Estimates from a network trained on simulations for possibly hypothetical materials (not first-principles results):

amorphous As22S78
functional: ML-r2SCAN with HSE06's shift
remark: a learned potential made the glass; this method failed a lab check
estimated Tauc bandgap Eg: 2.2 eV

amorphous Mo39La38Al23 oxide
functional: ML-r2SCAN with HSE06's shift
remark: a learned potential made the glass; this method failed a lab check
estimated Tauc bandgap Eg: 4.2 eV